Properties predicted by machine learning for known or invented materials (not first-principles results)

- LaNi2ZnN (space group Cmcm): ML-DFT-r2SCAN ρ(300 K) 37 μΩ cm
- monoclinic BaCeNb2O8 (space group C2, monoclinic): ML-DFT-PBEsol ΔE_f -3.0 eV/atom
- monoclinic LaYAu4 (space group C2/m, monoclinic): ML-DFT-r2SCAN B_0 91 GPa
- a-La0.65Si0.35OxNy (N/(N+O) = 0.47): ML-r2SCAN+rVV10 (remark: a learned potential made the glass) Young's modulus of elasticity 88 GPa
- Ca7MgCu14O15 (space group Immm): ML-DFT-r2SCAN clamped-ion dielectric permittivity ε(∞) 5.8
- C7H13ClO4 (space group Pc): ML-r2SCAN+rVV10 hole effective mass m_p* 11 m_e
- orthorhombic K2AuAs (space group Cmcm, orthorhombic): ML-r2SCAN+rVV10 estimated bandgap energy 1.2 eV
- tetragonal CdV2O4 (space group P4/mnc, tetragonal): ML-r2SCAN+U hole effective mass m_p* 7 m_e
- NiAl2SiO6 (space group R3): ML-DFT-r2SCAN G-modulus 152 GPa
- film of hexagonal Tb(0001) on tetragonal CuInSe2(101): ML-r2SCAN+rVV10 (remark: this method failed a lab check) ideal work of separation (W_sep) 2.6 J m⁻²
- cubic Laves phase PrMg2(111) on top of orthorhombic ScAlN2(010) [wurtzite (10-10)]: ML-r2SCAN+rVV10 with HSE06 band edges (remark: this method failed a lab check; 4f levels left out) Schottky barrier to the conduction band 1.6 eV
- MgS0.4375Se0.4375Te0.125–InP heterointerface on a (001) InP substrate: ML-HSE06 with spin–orbit coupling (remark: this method failed a lab check) conduction-band edge of InP above that of MgS0.4375Se0.4375Te0.125 -0.8 eV
- Ta3Sn/InP(001): ML-r2SCAN with HSE06 band edges (remark: this method failed a lab check) Schottky barrier to the conduction band 0.4 eV
- a-AlOxNy (N/(N+O) = 0.48): ML-r2SCAN+rVV10 (remark: a learned potential made the glass) ρ 3.1 g/cc
- monoclinic Ni4IrSn (space group C2/m, monoclinic): ML-DFT-r2SCAN free-carrier plasma frequency 3.9 eV
- amorphous Si80Al11Ti9 oxide: ML-DFT-r2SCAN (remark: a learned potential made the glass) estimated E_g including tail states 3.5 eV